Estimates from a network trained on simulations for possibly hypothetical materials

CaInCu2NiSn2 (R3m) by ML-r2SCAN meta-GGA → 650 nm reflectance 56 %
Ba2CuZn3Sn4 (P-4m2) by ML-r2SCAN meta-GGA → 650 nm reflectance 49 %
Pd6ZnSb2 (P-62m) by ML-r2SCAN meta-GGA → 650 nm reflectance 58 %
CaCo3Ge (Pm-3m) by ML-r2SCAN meta-GGA → 650 nm reflectance 59 %
Ca6Al5Cu (I-43m) by ML-r²SCAN+rVV10 → 650 nm reflectance 58 %
Sc3Ni8Pt (R3m) by ML-r2SCAN meta-GGA → 650 nm reflectance 65 %
ZrFe2Sb2 (P-3m1) by ML-r2SCAN meta-GGA → 650 nm reflectance 48 %
Sb2PdRh (I4mm) by ML-r2SCAN meta-GGA → 650 nm reflectance 60 %
ScVIr4 (F-43m) by ML-r2SCAN meta-GGA → 650 nm reflectance 67 %
HfNiAuRh (P-3m1) by ML-r2SCAN meta-GGA → 650 nm reflectance 53 %
La2Ni3Ga5 (P-4m2) by ML-r2SCAN meta-GGA → 650 nm reflectance 55 %
Sc3Ti5 (Cmmm) by ML-r2SCAN meta-GGA → 650 nm reflectance 54 %